Compound  Space group  System  Theory  Result
Li2AgF4  P2_1/c  -  ML-DFT (r2SCAN)  slope of Eg versus pressure -8 meV/GPa
YGa2(10-11) with a ScPt3(100) overlayer  -  -  ML-r²SCAN+rVV10  Φ(ScPt3) − Φ(YGa2) 1.11 eV
VPd12Au3  P4/mmm  -  ML-DFT (r2SCAN)  N(EF) 1.08 per eV per atom
Sc5Cr9As11  Pbam  -  ML-r²SCAN+rVV10  volume-normalized absorption cross section of a small nanosphere in water (700–1350 nm) 5.50 μm²/μm³
Ca6Pb2NF  Fm-3m  -  ML-r²SCAN with spin–orbit coupling  valence-band spin splitting 0.00 meV
SNi3  P6_3/mmc  -  ML-DFT (r2SCAN)  volume-normalized absorption cross section of a small nanosphere in water (400–700 nm) 16.6 μm²/μm³
ScFe3Co2  P6/mmm  -  ML-DFT (r2SCAN)  reflectance at a wavelength of 450 nm 54.0 %
K18Rb3Sc2F40  P-3m1  -  ML-r²SCAN shifted to the HSE06 gap  zero-frequency electronic refractive index 1.453
NaSr3Be3(BO3)3Br4  R3m  -  ML-DFT (r2SCAN)  largest longitudinal piezoelectric voltage constant 103 mV m/N
Sn2Pd(SeO3)4  P2_1/c  -  ML-r²SCAN shifted to the HSE06 gap  direct absorption onset at α = 1 μm⁻¹ 3.80 eV
Co2SeS3  R-3  -  ML-r²SCAN+rVV10  atomization energy per atom with SOC 3.97 eV per atom
ZnTe  P6422  interstitial H  ML-r²SCAN+rVV10, against HSE06's band edges  deepest defect energy level (above the VBM or below the CBM, whichever is closer) 0.447 eV